Estimates, from a fitted model

# ML-estimated bandgap [eV]
GaP2N0.98B0.02O7: 5.0
TiSr5Fe2PN5: 0.8
erbium rhenium oxide ErReO4: 0.54
orthorhombic TlBi3As2S8 (Pna2_1): 1.3
YMg6As3WN12: 3.1
CsGdSrSe3: 3.2
zirconium niobium sulfide Zr0.99Nb0.01S3: 2.0
SrSbIO2: 3.2